# Learned estimates of DFT results for materials that may not exist (not first-principles results)

Crystal, Symmetry, Case, Functional, Remark, Result
β-In0.25Ga1.75O3–β-Al1.5In0.5O3 heterointerface on a (001) β-Ga2O3 substrate, -, -, an ML model of a dielectric-dependent hybrid with spin–orbit coupling, this method failed a lab check, conduction band step from the first layer to the second layer 1.0 eV
ML BiOBr in contact with Rh (111), -, -, ML-r2SCAN+rVV10 with HSE06 band edges, this method failed a lab check, n-type SBH -0.3 eV
V2Cr3Ge3(0001), "P63/mcm, hexagonal", -, an ML model of the study of adsorption in HSE06 (starting from r2SCAN's structures), -, Ead of H using HSE06 -0.8 eV
TbSeO3Br, "P-1, triclinic", -, ML-r2SCAN+rVV10, -, me* 2.2 m0
Zr3Sc3Te4, Pm, -, ML-GGA-PBEsol, -, predicted Eg 0.0 eV
amorphous Al0.8Ca0.2O1.4 on Ga2AsSb, -, -, ML-r2SCAN with hybrid band edges, a learned potential made the glass; this method failed a lab check, conduction band step from the semiconductor to the insulator 2.6 eV
Pt3Ga, Pm-3m, -, ML-r²SCAN, -, resistivity ρ at 300 K 30 micro-ohm cm
Sn2Ba2SiSe2S(0 0 1), "Pmma, orthorhombic", -, ML-r²SCAN, -, surface energy γ 0.3 J m⁻²
HgZn2O3, "P-4m2, tetragonal", -, ML-DD-RSH-CAM, -, predicted Eg 1.8 eV
ordered K2.5Li0.5As, "P63/mmc, hexagonal", -, ML-r²SCAN, -, me* 0.20 m0
AgScS2, "Pnnm, orthorhombic", -, ML-r2SCAN+rVV10, -, shear modulus G 28 GPa
Ra3Al2CoH10Br5, R-3, temperature: 300, ML-r²SCAN, -, mean κ_lat at 300 K with no phonon–isotope scattering (r2SCAN phonon BTE) 1.3 W/m·K
PdIr5Ti8, "I-4, tetragonal", -, ML-r²SCAN, -, bulk modulus B0 196 GPa
Hg8MgPrCs15Fr2Te11, "C2/m, monoclinic", -, ML-G0W0 with spin-orbit coupling, 4f levels left out, predicted Eg 2.4 eV
CuS (0001) (P63/mmc) on a Sc2Se3 (001) (Fddd) substrate, -, -, ML-r2SCAN+rVV10 with HSE06 band edges, this method failed a lab check, n-type SBH 0.3 eV
InAl2BO6, Pnma, "O vacancy, in the growth that favours it most", ML-r2SCAN with HSE06 band edges, further charges may be stable, ΔHf (EF = E_VBM + Eg/2) 1.6 eV